Estimates for ideal, clean interfaces

We ran surrogate r²SCAN+rVV10 on Ir2P(110) with a BaMoO3(100) overlayer and found that its W_sep is 2.09 J m-2.
We ran surrogate r²SCAN+rVV10 on Pmmn Cu3Al(021) on I4/mcm TlInSe2(110) (remark: this method failed a lab check: work of separation) and found that its W_sep is 1.33 J m-2.
When La4Ti3O12(01-12) with a Ge(111) overlayer is calculated with surrogate r²SCAN+rVV10, the W_sep is 1.07 J m-2.
When Ir(110) with a WB2(0001) overlayer is calculated with surrogate r²SCAN+rVV10, the W_sep is 6.58 J m-2.
We ran surrogate r²SCAN+rVV10 on Nb3Se4(10-10) with a MoP2(111) overlayer and found that its W_sep is 1.53 J m-2.
When Pd3B(010) with a Zr3AlN(021) overlayer is calculated with surrogate r²SCAN+rVV10, the W_sep is 4.02 J m-2.
When P63/mmc Ru(10-11) on Pm-3m TbMg(100) is calculated with surrogate r²SCAN+rVV10, the W_sep is 3.96 J m-2.
When Ca2ZnN2(001) with a Ca2Sn(001) overlayer is calculated with surrogate r²SCAN+rVV10, the W_sep is 0.88 J m-2.